Rough figures, taken from calculations and perturbed at random

compound & case & functional & remark & double donor level (2+/+) above E_v [eV] \\
\hline
ferroelectric orthorhombic HfO2 & complex formed by a strontium-on-hafnium substitution and an yttrium-on-hafnium substitution & approximate HSE06 & the host may rearrange around Sr_Hf–Y_Hf(+2); the host may rearrange around Sr_Hf–Y_Hf(+1) & 0.78 \\